Estimated by a model fitted to DFT

Task: estimate the ML-estimated HSE06 result for the Cl_C-S_C complex in 4H-SiC (remark: shallow levels aren't counted).
Answer: transition level above valence band (+1/0) 2.89 eV

Task: estimate the ML-predicted HSE06 result for a complex of an extra H atom between lattice sites and Mo at a site normally held by Ga at nearest-neighbour separation in β-Ga2O3 (remark: shallow levels aren't counted).
Answer: ε(+3/+2) − E_V 1.67 eV

Task: estimate the ML-estimated HSE06 result for a complex of a carbon atom occupying a nitrogen site and cadmium in place of one silicon atom in β-Si3N4 (remark: shallow levels aren't counted).
Answer: 0/-1 level, VBM-referenced 1.38 eV

Task: estimate the estimated HSE06 result for the first-neighbour pair formed by one In atom in place of a host Si atom and an interstitial Be atom in sinoite (Si2N2O) (remark: shallow levels aren't counted).
Answer: thermodynamic +1/-1 level above the valence band 4.71 eV

Q: What does ML-estimated HSE06 give for Be on Hf's site next to La on Hf's site in monoclinic HfO2 (remark: shallow levels aren't counted)?
A: The ε(+1/0) − E_V is 0.49 eV.

Task: estimate the ML-predicted HSE06 result for the nearest-neighbour pair of an extra F atom between lattice sites and a single Si atom replacing N in wurtzite GaN (remark: shallow levels aren't counted).
Answer: transition level above valence band (+2/0) 1.33 eV

Q: What does ML-estimated HSE06 give for Sb on Al's site next to interstitial N in wurtzite AlN (P63mc) (remark: shallow levels aren't counted)?
A: The position of the +2/+1 level above the VBM is 1 eV.

Q: What does ML-predicted HSE06 give for one O atom in an interstitial position immediately neighbouring Ga at a site normally held by Zr in HfZrO4 (Pc) (an ordered alloy) (remark: shallow levels aren't counted)?
A: The ε(-3/-5) above the valence band maximum is 5.42 eV.

Q: What does ML-HSE06 give for Be on Al's site next to interstitial Cr in α-Al2O3 (remark: shallow levels aren't counted)?
A: The +3/+2 level, VBM-referenced is 0.2 eV.

Task: estimate the ML-HSE06 result for N on O's site next to Sb on Zr's site in monoclinic ZrO2 (remark: shallow levels aren't counted).
Answer: transition level above valence band (+5/+4) 1.15 eV

Q: What does ML-predicted HSE06 give for the Fe_Y substitutional defect as a nearest neighbour of a single H interstitial in bixbyite Y2O3 (remark: shallow levels aren't counted)?
A: The thermodynamic 0/-2 level above the valence band is 3.99 eV.

Task: estimate the surrogate HSE06 result for F on As's site next to Hf on B's site in zinc-blende BAs (remark: shallow levels aren't counted).
Answer: +1/0 level, VBM-referenced 0.84 eV

Task: estimate the ML-predicted HSE06 result for the Sr-on-Hf substitution immediately neighbouring H at an interstitial site in hafnon (HfSiO4) (remark: shallow levels aren't counted).
Answer: thermodynamic charge transition level (+2/+1) from the valence band 0.03 eV

Q: What does surrogate HSE06 give for a vacancy of Zn next to interstitial O in InGaZnO4 (P2/m) (an ordered alloy) (remark: shallow levels aren't counted)?
A: The (+1/0) level measured from the valence band maximum is 0.88 eV.

Q: What does estimated HSE06 give for a nearest-neighbor pair of Zn in place of one Ti atom and W on the Ti site in rutile (TiO2) (remark: shallow levels aren't counted)?
A: The thermodynamic 0/-1 level above the valence band is 2.8 eV.

Q: What does ML-estimated HSE06 give for nitrogen on the carbon site paired with a Na_C substitution in C (Fd-3m) (remark: shallow levels aren't counted)?
A: The transition level above valence band (0/-1) is 2.1 eV.